Task: estimate the ML-HSE result for Sb12MoO33 (C2).
Answer: predicted direct band gap with SOC 3.01 eV

Task: estimate the ML-r²SCAN result for Ga6Ca5O14 (Cc).
Answer: predicted direct band gap with SOC 3.51 eV

Q: What does ML-HSE give for In2Ta4Ba3K6O20 (C2/c)?
A: The predicted direct band gap with SOC is 4.47 eV.

Task: estimate the ML-r2SCAN+rVV10 result for K2PbO2 (P-1).
Answer: predicted direct band gap with SOC 2.28 eV

Task: estimate the ML-HSE result for InCdCsBr6 (P312).
Answer: predicted direct band gap with SOC 3.90 eV

Task: estimate the ML-r²SCAN result for Sr5Al5As2P3O25 (P-1).
Answer: predicted direct band gap with SOC 4.96 eV

Task: estimate the ML-HSE result for MgIr2Se4 (Fd-3m).
Answer: predicted direct band gap with SOC 1.86 eV

Task: estimate the ML-HSE result for Ti4Y2O11 (C2/m).
Answer: predicted direct band gap with SOC 4.84 eV

Task: estimate the ML-HSE result for Mo2RbSbO8 (P-1).
Answer: predicted direct band gap with SOC 3.63 eV

Q: What does ML-HSE give for CdLaSO4 (R3c)?
A: The predicted direct band gap with SOC is 3.56 eV.

Task: estimate the ML-HSE result for ZnAlGaTeSe3 (P1).
Answer: predicted direct band gap with SOC 2.42 eV

Q: What does ML-r2SCAN+rVV10 give for Hg5Sc2La3Rb2Cs3Se15 (Pc)?
A: The predicted direct band gap with SOC is 1.64 eV.

Task: estimate the ML-r2SCAN+rVV10 result for C14H19NO2 (P21).
Answer: predicted direct band gap with SOC 3.97 eV

Q: What does ML-r2SCAN+rVV10 give for Sb2Te2As2Pb3S7 (R-3m)?
A: The predicted direct band gap with SOC is 0.46 eV.

Task: estimate the ML-HSE result for Nb2H16B4O18As2U2 (P-1).
Answer: predicted direct band gap with SOC 2.83 eV

Q: What does ML-HSE give for MgZn2Te2 (Pnma)?
A: The predicted direct band gap with SOC is 1.46 eV.